Estimates, from a fitted model

# ML-estimated linear thermal expansion coefficient [10⁻⁶/K]; ML-estimated formation energy [eV/atom]
Ca2Ba2Sb2O 16.7, -1.78
KSmMo0.15W1.85O8 (No. 15) 10.8, -2.68
CoBi3As3F26 20.6, -2.26
Y2.93Sr0.07GaO6 10.3, -3.54
Ti0.76Ta0.24 8.6, -0.03
Pm2Ni3S6 14.4, -1.33
RhTbBa3O6 12.1, -2.81
Ge0.08Zr1.92SB (No. 194) 8.0, -1.39
BaCe6HfO12 10.8, -3.76
Sn3(EuO3)4 7.5, -2.83
Mn2Sb0.9Bi0.1 27.2, -0.10
KAs4Ag11O16 14.1, -0.91
Pd3RbCl7 27.5, -0.96
KAlS2 22.3, -1.56
CaK6O4 26.0, -1.65
molybdenum trisulfide 14.1, -0.64
RhLa3 12.2, -0.47
Si5TaRu6 9.2, -0.63
TiNa2Te3O12 12.0, -1.68
Ba2Sc0.96Mg0.04SbO6 8.2, -3.05
Rh5Ce 8.5, -0.35
hydrogen selenide 26.3, -0.06
NbLuBa2O6 7.5, -3.43
Dy0.02Y1.98O3 8.5, -3.95
Li1.4Na0.6CO3 26.3, -2.05
CsYW2O8 9.9, -2.71
Ta4TiNbBC5 6.4, -0.77
Ba3Cr2(SnO4)3 9.0, -2.52
VCoS4 13.0, -0.71
HgZn2MgSe4 6.3, -0.83
CaH5Na3 33.7, -0.38
NbH3Se4 23.4, -0.35